Neither calculated nor measured, every value below is a machine-learned model's estimate of what the named method would find. Some random noise has been added.

The surrogate HSE06 data give the binding energy (separated minus paired, all defects neutral) for substitutional As on the O site in the first coordination shell of Al substituting for Hf in Hf0.5Zr0.5O2 in hafnia's polar orthorhombic form, with Hf and Zr in alternate (001) planes as 2.81 eV.
We report the surrogate HSE06 neutral-pair binding energy (positive when the pair is more stable than its separate neutral parts) for one Zr atom in place of a host In atom and an interstitial S atom on neighbouring sites in bixbyite In2O3 as 1.4 eV.
The predicted neutral-pair binding energy (positive when the pair is more stable than its separate neutral parts) for Mo at an interstitial site next to the Fe interstitial in zinc-blende ZnTe, using surrogate HSE06, is about 1.93 eV.
If surrogate HSE06 is used for a single Se atom replacing O adjacent to substitutional C on the Si site in hafnon, HfSiO4, the resulting association energy (energy released on pairing, with all species neutral) is 2.3 eV.
We report the surrogate HSE06 pair binding energy (neutral charge states, negative if unbound) for monoclinic HfO2 with Br at a site normally held by O sitting right next to the Ni_Hf substitutional defect as about 6.31 eV.
The surrogate HSE06 association energy (energy released on pairing, with all species neutral) for the Ti interstitial immediately neighbouring Sb occupying one N site in GaN (P63mc) is 1.3 eV.
Estimated association energy (energy released on pairing, with all species neutral) for Cu at a site normally held by Mo adjacent to a vacant Mo site in monolayer MoSe2 (surrogate HSE06): 1.07 eV.
If you need the binding energy (energy released when two neutral defects form a neutral pair) for a complex of the B interstitial and one Ni atom in an interstitial position at nearest-neighbour separation in zinc-blende CdTe, surrogate HSE06 gives about 2.5 eV.
Modelling Se at a site normally held by O directly beside the Y vacancy in Y2O3 (Ia-3) with surrogate HSE06, one finds that the pairing energy (isolated neutral defects minus neutral pair, positive if bound) is 3.50 eV.
Note on substitutional Ba on the B site and one Pd atom in an interstitial position in adjacent positions in the BN (P63/mmc) lattice: binding energy (separated minus paired, all defects neutral) with surrogate HSE06 is about 5.00 eV.
In the surrogate HSE06 description of the Pd-on-Zr substitution adjacent to H occupying one O site in monoclinic ZrO2, the pair binding strength (energy by which the neutral pair lies below its separate neutral constituents) is 1.0 eV.
Next is La on the Mo sublattice directly beside Cl occupying one S site in MoS2 (P63/mmc), where surrogate HSE06 puts the neutral-state binding energy at about 1.8 eV.
[surrogate HSE06] The binding energy (neutral pair relative to its separate neutral parts, positive if bound) for GaN (P63mc) with an extra Zn atom between lattice sites sitting right next to an interstitial F atom is about 3.43 eV.
The entry for the nearest-neighbour configuration of Cl substituting for C and a single Te atom replacing C in 3C-SiC records the surrogate HSE06 binding energy (separated minus paired, all defects neutral) as -0.6 eV.
